Estimates, from a fitted model

For each compound: ML-estimated band gap [eV]; ML-estimated bulk modulus [gigapascals]; ML-estimated highest phonon frequency [cm⁻¹]; ML-estimated volume per atom [Å³]
Sr2Mo2V2O11, 1.46 61 960 13.77
LiIn0.26Ga0.74Te2, 1.85 30.2 350 29.8
Lu0.7Dy0.3VO4, 3.64 139 910 13.10
ZnCd2Br4, 3.03 19.1 250 30.3
In0.05Ga0.95P, 2.25 85 380 20.6
RbAlSe2, 3.53 19.1 410 30.7
Sr2.94Ca0.06Ti2O5F4, 3.50 103 760 12.68
Sr6Ir(CN2)2N3, 1.56 66 1800 17.85